melt-quenched amorphous Al0.55Ta0.36Si0.09O1.905 by ML-hybrid DFT (HSE06) (remark: a learned potential made the glass) -> estimated bandgap with tail states 4.96 eV